Machine-learning estimates, not calculations

Q: What does ML-estimated HSE06 give for an interstitial Li atom next to Sn at a site normally held by Zr in monoclinic ZrO2 (P21/c)?
A: The binding energy (positive if they attract) (Sn_Zr(-2) + Li_i(+1) → Sn_Zr–Li_i(-1)) is 0.67 eV.

Q: What does ML-predicted HSE06 give for Sc on Sn's site next to Si on Sn's site in cassiterite (SnO2)?
A: The pair binding energy at total charge -1 is 0.22 eV.

Q: What does surrogate HSE06 give for Sn occupying one Ga site paired with a single Mn interstitial at nearest-neighbour distance in beta-Ga2O3?
A: The energy gain upon Sn_Ga(+1) + Mn_i(+2) → Sn_Ga–Mn_i(+3) is -0.94 eV.

Q: What does estimated HSE06 give for a complex of B substituting for Al and Sn in place of one Al atom in wurtzite AlN (P63mc)?
A: The binding energy of the pair in charge state +2 is -0.33 eV.

Task: estimate the surrogate HSE06 result for the first-neighbour pair formed by one F atom in an interstitial position and the Ni_C substitutional defect in 4H-SiC.
Answer: complex binding energy, Ni_C(-1) + F_i(-1) → Ni_C–F_i(-2) 0.38 eV

Task: estimate the ML-HSE06 result for Ca on Hf's site next to Mg on Hf's site in HfZrO4 (Pc) (an ordered alloy).
Answer: energy gain upon Ca_Hf(0) + Mg_Hf(+1) → Ca_Hf–Mg_Hf(+1) 1.23 eV

Task: estimate the surrogate HSE06 result for a complex of a Li interstitial defect and a vanadium interstitial defect in wurtzite GaN.
Answer: binding energy E_b for neutral pair from neutral constituents (positive if bound) 0.51 eV

Task: estimate the ML-HSE06 result for a nearest-neighbor pair of an extra, interstitial N atom and an Y_Al substitution in alpha-Al2O3.
Answer: binding energy for all-neutral constituents 0.31 eV

Task: estimate the surrogate HSE06 result for a single Li atom replacing Si in the first coordination shell of Ag on the Si sublattice in β-Si3N4.
Answer: binding energy of the complex formed via Ag_Si(-1) + Li_Si(-1) → Ag_Si–Li_Si(-2) 0.96 eV

Q: What does surrogate HSE06 give for In on C's site next to Si on C's site in diamond?
A: The binding energy in the neutral charge state is -1.01 eV.

Task: estimate the ML-HSE06 result for a complex of substitutional Ta on the Y sublattice and a Ni_i interstitial in bixbyite Y2O3.
Answer: binding energy evaluated at mid-gap 0.15 eV

Q: What does ML-predicted HSE06 give for a complex of K replacing a Hf atom and an O atom at an interstitial site in monoclinic HfO2?
A: The binding energy evaluated at mid-gap is 0.23 eV.